Calculated results with some random noise added

{"formula": "monoclinic HfO2", "case": "Y on the Hf site beside a Nb_Hf substitution", "xc": "approximate HSE06", "E(+1/0) − E_VBM [eV]": 0.26}
{"formula": "SiC", "sg": "F-43m", "case": "interstitially diffusing O carrying total charge 0, 3C", "xc": "approximate HSE06", "remark": "r2SCAN's barrier changed by +0.33 eV from the smaller supercell to the larger, so it may not be converged in the cell's size", "energy barrier for diffusion (excluding formation) (in all three dimensions) [eV]": 3.44}
{"formula": "beta-Ga2O3", "sg": "C2/m", "case": "nearest-neighbor pair of germanium replacing a gallium atom and calcium on the gallium site", "xc": "approximate HSE06", "fixed-charge binding energy (q = 0) [eV]": 0.56}
{"formula": "2H-WS2", "case": "vacant W site paired with the Re-on-W substitution at nearest-neighbour distance", "xc": "approximate HSE06", "thermodynamic 0/-1 level above the valence band [eV]": 0.69}
{"formula": "ZB GaAs", "case": "Be on Ga's site next to Zn on Ga's site", "xc": "approximate HSE06", "binding energy with pair and constituents neutral [eV]": -0.31}
{"formula": "InGaZnO4", "sg": "P2/m", "case": "F_i defect and substitutional Mg on the Zn site side by side, an ordered alloy", "xc": "approximate HSE06", "remark": "Mg_Zn–F_i can rearrange into a lower defect; F_i can rearrange into a lower defect", "binding energy with the Fermi level at the valence band's top [eV]": 0.12}
{"formula": "monoclinic ZrO2", "case": "Ge substituting for Zr directly beside Ge substituting for Zr", "xc": "approximate HSE06", "binding energy for Ge_Zr(0) + Ge_Zr(+1) → Ge_Zr–Ge_Zr(+1) [eV]": 0.88}
{"formula": "hexagonal GaN", "case": "Sc occupying one Ga site and a single N interstitial side by side", "xc": "approximate HSE06", "complex binding energy with E_F at mid-gap [eV]": 0.26}
{"formula": "In2O3", "case": "Co atom at an interstitial site carrying total charge +3, bixbyite", "xc": "approximate r2SCAN", "remark": "At the highest saddle the closed shell isn't the lowest electronic state; If the spin changes on the way, to 2 unpaired electrons, the barrier in r2SCAN in the smaller cell could be as low as 1.27 eV; If the spin changes on the way, to 4 unpaired electrons, the barrier in r2SCAN could be as low as 1.04 eV; If the spin changes on the way, to 4 unpaired electrons, the barrier in HSE06 could be as low as 0.83 eV", "migration energy (in all three dimensions) [eV]": 2.18}
{"formula": "c-BN", "case": "one S atom in place of a host N atom as a nearest neighbour of a single O atom replacing N", "xc": "approximate HSE06", "binding energy of the pair in charge state +2 [eV]": -0.29}
{"formula": "α-Al2O3", "case": "substitutional La on the Al site immediately neighbouring C substituting for O", "xc": "approximate HSE06", "binding energy of the -1 complex [eV]": 0.3}
{"formula": "α-quartz SiO2", "case": "mobile interstitial C, q = 0", "xc": "approximate r2SCAN", "remark": "The r2SCAN search in 72 sites also met a path whose top is at only about 2.5 eV; The lowest form's or the saddle's largest moves, in the smaller cell and then in HSE06, add up to over 0.8 Å, so HSE06's value is less sure", "energy barrier for diffusion (excluding formation) (in all three dimensions) [eV]": 3.19}
{"formula": "cubic Y2O3", "sg": "Ia-3", "case": "Ge on Y's site next to Zr on Y's site", "xc": "approximate HSE06", "charge-conserving binding energy for Ge_Y(-1) + Zr_Y(0) → Ge_Y–Zr_Y(-1) [eV]": 0.93}
{"formula": "Hf0.5Zr0.5O2 in hafnia's polar orthorhombic form, with Hf and Zr in alternate (001) planes", "case": "Sc-on-Hf substitution and a single Y atom replacing Hf on neighbouring sites", "xc": "approximate HSE06", "remark": "the host may rearrange around Sc_Hf–Y_Hf(+1); the host may rearrange around Sc_Hf(+1)", "energy lowering upon pairing, Sc_Hf(+1) + Y_Hf(0) → Sc_Hf–Y_Hf(+1) [eV]": 0.65}
{"formula": "rhombohedral LaAlO3", "sg": "R-3c", "case": "Si on Al's site next to interstitial H", "xc": "approximate HSE06", "binding energy (positive if they attract) (between neutral defects) [eV]": 2.5}
{"formula": "w-AlN", "case": "Be_Al substitution next to zinc replacing an aluminum atom", "xc": "approximate HSE06", "binding energy (positive if they attract) (Be_Al(0) + Zn_Al(-1) → Be_Al–Zn_Al(-1)) [eV]": 0.53}
{"formula": "C", "sg": "Fd-3m", "case": "vanadium migration by the interstitial mechanism, diamond-cubic, charge 0, unpaired electrons: 1", "xc": "approximate DFT (r2SCAN)", "three-dimensional migration energy [eV]": 2.15}
{"formula": "hafnon, HfSiO4", "case": "nearest-neighbour configuration of N substituting for O and a single Si atom replacing Hf", "xc": "approximate HSE06", "remark": "N_O–Si_Hf(+4) may not be converged", "defect-pair binding energy for N_O(+4) + Si_Hf(0) → N_O–Si_Hf(+4) [eV]": 3.12}
{"formula": "zinc-blende ZnS", "case": "Ag occupying one Zn site as a nearest neighbour of Cl occupying one S site", "xc": "approximate HSE06", "complex binding energy with E_F at the conduction band's bottom [eV]": 0.28}
{"formula": "zinc-blende InP", "case": "first-neighbour pair formed by N on the P sublattice and O on the P sublattice", "xc": "approximate HSE06", "binding energy of the +1 complex [eV]": 0.18}
{"formula": "zircon, ZrSiO4", "case": "N on O's site", "xc": "approximate HSE06", "+1/0 level, VBM-referenced [eV]": 1.09}